Calculated results with some random noise added

Calculations on a Ge atom occupying a Ga site next to an O_i interstitial in β-Ga2O3 with approximate HSE06 yield a binding energy at E_F = mid-gap of -0.31 eV. Calculations on the N_Si-O_i pair in c-Si with approximate HSE06 yield a neutral-state association energy of 1.09 eV. Calculations on Ca on Al's site next to a vacancy of O in α-Al2O3 (space group R-3c) with approximate HSE06 yield an energy released by the reaction Ca_Al(-1) + v_O(+1) → Ca_Al–v_O(0) of 1.9 eV. With approximate HSE06, we obtain for B on Si's site next to interstitial C in 4H-SiC a fixed-charge binding energy (q = +1) of 4.22 eV. Calculations on Na on Ca's site next to O on F's site in CaF2 (space group Fm-3m) with approximate HSE06 (remark: the host may rearrange around Na_Ca–O_F(0); the host may rearrange around O_F(+1)) yield a binding energy (positive if they attract) (Na_Ca(-1) + O_F(+1) → Na_Ca–O_F(0)) of 0.94 eV. Calculations on one Mg atom in place of a host Al atom and Si substituting for Al on neighbouring sites in rhombohedral LaAlO3 with approximate HSE06 yield a stabilization energy of the pair in Mg_Al(-1) + Si_Al(+1) → Mg_Al–Si_Al(0) of 0.48 eV. With approximate HSE06, we obtain for the nearest-neighbour pair of N substituting for O and the O monovacancy in bixbyite Y2O3 a ε(0/-1) referenced to the valence band edge of 4.95 eV. Calculations on an extra H atom between lattice sites and a vacancy on the Zn sublattice on neighbouring sites in InGaZnO4 (space group P2/m) (an ordered alloy) with approximate HSE06 (remark: the host may rearrange around v_Zn(0)) yield a binding energy, neutral complex from neutral partners of 3.44 eV. Calculations on Al substituting for Zr immediately neighbouring Sc on the Hf sublattice in Hf0.5Zr0.5O2 in hafnia's polar orthorhombic form, with Hf and Zr in alternate (001) planes with approximate HSE06 (remark: the host may rearrange around Al_Zr–Sc_Hf(0); Al_Zr–Sc_Hf can rearrange into a lower defect) yield a transition level for 0/-2 relative to the VBM of 1.51 eV. With approximate HSE06, we obtain for an extra Cu atom between lattice sites paired with Sc at a site normally held by Hf at nearest-neighbour distance in monoclinic HfO2 a pair binding energy at total charge +2 of 0.74 eV. Calculations on one F atom in an interstitial position directly beside one Zn atom in place of a host Ga atom in wurtzite GaN with approximate HSE06 (remark: Zn_Ga–F_i can rearrange into a lower defect; F_i can rearrange into a lower defect) yield a defect-pair binding energy for Zn_Ga(-1) + F_i(0) → Zn_Ga–F_i(-1) of 0.5 eV. With approximate r2SCAN, we obtain for the In_Ge-V_Ge pair in charge state -5 in rutile GeO2 (remark: The guest and the vacancy have formal charges of one sign, so they may repel, and be kept together only by the definition) a migration enthalpy (along [1 -1 0]) of 2.77 eV. With approximate HSE06, we obtain for In on Sn's site next to a vacancy of O in romarchite (SnO) a +1/-1 charge-state transition energy above the VBM of 0.48 eV. With approximate HSE06, we obtain for a complex of Si substituting for La and Zr at a La site in hexagonal La2O3 (space group P-3m1) (remark: the host may rearrange around Si_La–Zr_La(-2)) a binding energy of the -2 complex of 1.25 eV. Calculations on interstitial Mg carrying total charge +2 in wurtzite AlN with approximate HSE06 yield a migration barrier (within the (0 0 1) plane) of 1.29 eV. With approximate r2SCAN, we obtain for interstitial Ca atoms with charge +2 in zinc-blende AlAs a long-range migration barrier (in all three dimensions) of 1.09 eV. Calculations on a K atom at an interstitial site in quartz (SiO2) (space group P3221) with approximate HSE06 (remark: the host may rearrange around K_i(-1)) yield a (+1/-1) level measured from the valence band maximum of 6.72 eV. With approximate HSE06, we obtain for the Y_Zr substitutional defect adjacent to Mg at a site normally held by Zr in monoclinic ZrO2 (space group P21/c) a binding energy for E_F pinned at mid-gap of -0.14 eV. With approximate HSE06, we obtain for the O_N substitutional defect and one Mg atom in place of a host Si atom on neighbouring sites in β-Si3N4 (space group P63/m) (remark: the host may rearrange around Mg_Si–O_N(-3)) a charge transition level (-1/-3) below the conduction band minimum of -0.22 eV. With approximate HSE06, we obtain for C(i) in charge state +4 in rutile TiO2 an activation energy for migration (along [0 0 1]) of 0.73 eV. Calculations on the N_O substitutional defect and an extra F atom between lattice sites on neighbouring sites in bixbyite In2O3 with approximate HSE06 (remark: N_O–F_i(+3) can rearrange into a lower defect; N_O–F_i(+3) is lower with its parts further apart; N_O–F_i(+1) can rearrange into a lower defect; the host may rearrange around N_O–F_i(+1); N_O–F_i can rearrange into a lower defect) yield a transition level below conduction band (+3/+1) of 1.22 eV. Calculations on the Si_Sb-Si_Sb complex in zinc-blende GaSb with approximate HSE06 yield a binding energy at E_F = the conduction band's bottom of -0.28 eV. With approximate HSE06, we obtain for substitutional P on the Si site and N on the O sublattice side by side in ZrSiO4 (space group I41/amd) (remark: N_O–P_Si(+5) may not be converged; the host may rearrange around N_O–P_Si(+3); the host may rearrange around N_O–P_Si(+5)) a location of ε(+5/+3) above the valence band edge of 1.04 eV.